Approximate values from a learned model for real and hypothetical materials (not simulated directly):

[ML-HSE06] Y4In2Mo3O18 (P61), (11-20) surface, from the bulk band edges: electron affinity (EA) = 3.49 eV
[ML-r2SCAN] SrZr(PO₄)₂ (100) (C2/m), from the bulk band edges: electron affinity (EA) = 4.65 eV